These calculated values have been blurred a little, so none is exact

approximate HSE06 predicts that the first-neighbour pair formed by C substituting for Al and one N atom in place of a host O atom in α-Al2O3 (remark: C_Al–N_O(+4) has rearranged away from the named sites) has a binding energy (positive if they attract) (C_Al(+1) + N_O(+3) → C_Al–N_O(+4)) of 2.72 eV. approximate HSE06 predicts that the H interstitial directly beside Nb on the Ti sublattice in antiferrodistortive SrTiO3 (remark: sensitive to the host's soft mode; the perfect host can distort, which the reference lacks) has a binding energy, neutral complex from neutral partners of -0.16 eV. approximate HSE06 gives Lu replacing a Hf atom next to Zr replacing a Hf atom in baddeleyite-type HfO2 a binding energy associated with Lu_Hf(+1) + Zr_Hf(0) → Lu_Hf–Zr_Hf(+1) of -0.14 eV. approximate HSE06 predicts that a complex of F substituting for O and the Ta-on-Hf substitution at nearest-neighbour separation in Hf0.5Zr0.5O2 in hafnia's polar orthorhombic form, with Hf and Zr in alternate (001) planes (remark: some electrons of Ta_Hf(-3) may be the host's own) has a binding energy (positive if they attract) (F_O(+1) + Ta_Hf(-3) → F_O–Ta_Hf(-2)) of 0.49 eV. approximate HSE06 predicts that an In_Ga substitution beside Fe at a Ga site in wurtzite GaN has a neutral binding energy of 0.66 eV. approximate HSE06 predicts that Mg on Cu's site next to a vacancy of O in Cu2O (Pn-3m) (remark: the host may rearrange around Mg_Cu(-1)) has a binding energy (positive if they attract) (Fermi level at the conduction band's bottom) of 0.25 eV. approximate HSE06 predicts that the nearest-neighbour configuration of an empty S lattice site and C at a site normally held by S in bulk 2H-MoS2 has a binding energy (positive if they attract) (C_S(0) + v_S(0) → C_S–v_S(0)) of 1.16 eV. approximate HSE06 predicts that the Mg_In-V_In pair in bixbyite In2O3 (remark: Mg_In–v_In(-4) may not be converged) has a E(-3/-4) − E_VBM of 2.64 eV. approximate HSE06 gives the V_O defect and N occupying one O site side by side in β-Ga2O3 a E_C − ε(+3/+2) of 3.22 eV. approximate HSE06 gives the B_Si-H_i complex in beta-Si3N4 (P63/m) a binding energy (positive if they attract) (Fermi level at mid-gap) of 0.94 eV. approximate HSE06 predicts that C on P's site next to S on P's site in zinc-blende InP has an energy released by the reaction C_P(-1) + S_P(+1) → C_P–S_P(0) of 0.33 eV. approximate HSE06 predicts that substitutional Al on the Zn site and Al at a site normally held by Zn on neighbouring sites in ZnTe (F-43m) has a pair binding energy for a Fermi level at the valence band's top of -0.67 eV.